Estimates for ideal, clean interfaces

{"formula": "BaTiO3(11-20) [R3m] covered by PdSe2(001) [Pbca]", "xc": "surrogate r²SCAN+rVV10", "work of separation [J/m^2]": 0.44}
{"formula": "P6/mmm BaAg5(10-10) on R-3m Bi2Te3(0001)", "xc": "surrogate r²SCAN+rVV10", "remark": "this method failed a lab check: work of separation", "work of separation [J/m^2]": 0.92}
{"formula": "TlF(001) [Pbcm] covered by Co(110) [Fm-3m]", "xc": "surrogate r²SCAN+rVV10", "remark": "this method failed a lab check: work of separation", "work of separation [J/m^2]": 1.02}
{"formula": "CuSbS2(001) [Pnma] covered by SrTa2O6(101) [Pnma]", "xc": "surrogate r²SCAN+rVV10", "work of separation [J/m^2]": 0.68}
{"formula": "MgO(100) [Fm-3m] covered by Zr3AlN(021) [Cmcm]", "xc": "surrogate r²SCAN+rVV10", "remark": "this method failed a lab check: work of separation", "work of separation [J/m^2]": 1.21}
{"formula": "ZrPtGe(001) [Pnma] covered by In(110) [I4/mmm]", "xc": "surrogate r²SCAN+rVV10", "work of separation [J/m^2]": 2.28}
{"formula": "TiSi2(010) [Cmcm] covered by FeB(001) [Pnma]", "xc": "surrogate r²SCAN+rVV10", "work of separation [J/m^2]": 3.55}
{"formula": "Pm-3m CuAu3(111) on C2/c Ta2O5(100)", "xc": "surrogate r²SCAN+rVV10", "remark": "this method failed a lab check: work of separation", "work of separation [J/m^2]": 0.85}
{"formula": "La(111) coating on YB6(111)", "xc": "surrogate r²SCAN+rVV10", "remark": "this method has passed no lab check, and failed one on pairs that react", "work of separation [J/m^2]": 2.06}
{"formula": "Ni3P(110) [I-4] covered by Nb5B6(010) [Cmmm]", "xc": "surrogate r²SCAN+rVV10", "work of separation [J/m^2]": 4.15}
{"formula": "BaMg2P2(0001) [P-3m1] covered by CuAlTe2(110) [I-42d]", "xc": "surrogate r²SCAN+rVV10", "work of separation [J/m^2]": 0.63}
{"formula": "HfTe2(0001) [P-3m1] covered by TiB2(10-11) [P6/mmm]", "xc": "surrogate r²SCAN+rVV10", "work of separation [J/m^2]": 0.68}
{"formula": "SrGa4(103) [I4/mmm] covered by Hf2Ge(101) [I4/mcm]", "xc": "surrogate r²SCAN+rVV10", "work of separation [J/m^2]": 2.17}
{"formula": "In(101) coating on LiYF4(101)", "xc": "surrogate r²SCAN+rVV10", "remark": "this method failed a lab check: a work of adhesion's change between two substrates", "work of separation [J/m^2]": 0.29}
{"formula": "Ag2BaSnSe4(001) [I222] covered by Pt2B(0001) [P6_3/mmc]", "xc": "surrogate r²SCAN+rVV10", "remark": "this method failed a lab check: work of separation", "work of separation [J/m^2]": 1.2}
{"formula": "Pm-3m Pd3Sn(111) on P41212 SiO2(101)", "xc": "surrogate r²SCAN+rVV10", "remark": "this method failed a lab check: work of separation", "work of separation [J/m^2]": 1.94}
{"formula": "Ru7B3(0001) [P6_3mc] covered by Tm(0001) [P6_3/mmc]", "xc": "surrogate r²SCAN+rVV10", "work of separation [J/m^2]": 4.75}
{"formula": "Zn(0001) coating on TaSi2(11−21)", "xc": "surrogate r²SCAN+rVV10", "remark": "this method has passed no lab check, and failed one on pairs that react", "work of separation [J/m^2]": 2.16}
{"formula": "ZrTe2(0001) [P-3m1] covered by W(111) [Im-3m]", "xc": "surrogate r²SCAN+rVV10", "work of separation [J/m^2]": 1.66}
{"formula": "Ta3Al2C(100) [P4_132] covered by Li(100) [Im-3m]", "xc": "surrogate r²SCAN+rVV10", "work of separation [J/m^2]": 2.47}
{"formula": "ScPt(111) [Pm-3m] covered by Ti3SiC2(0001) [P6_3/mmc]", "xc": "surrogate r²SCAN+rVV10", "work of separation [J/m^2]": 3.72}
{"formula": "Ni(111) coating on Nb2C(01−12)", "xc": "surrogate r²SCAN+rVV10", "remark": "this method has passed no lab check, and failed one on pairs that react", "work of separation [J/m^2]": 3.77}
{"formula": "NbTe2(20-1) [C2/m] covered by AuSn(0001) [P6_3/mmc]", "xc": "surrogate r²SCAN+rVV10", "work of separation [J/m^2]": 0.9}
{"formula": "Tl(0001) on Mo-ended Mo2B(001) (CuAl2 structure)", "xc": "surrogate r²SCAN+rVV10", "remark": "this method has passed no lab check, and failed one on pairs that react", "work of separation [J/m^2]": 2.08}